Surrogate-model predictions for real and hypothetical materials:

Tl3Ce3PaS8 (No. 166), T = 300 K; ML-r²SCAN+rVV10; κ_lat without phonon-isotope scattering 1.15 W/(m·K)
amorphous Sc0.52Zr0.33Hf0.15O1.74; ML-r²SCAN+rVV10 (remark: a learned potential made the glass); E 142 GPa